Ni3AlC2 (RT): ML-estimated transverse sound velocity v_T = 3156 m/s
The ML-estimated effective mass of Rb6Al3As5 (room temperature) is 0.214 m0.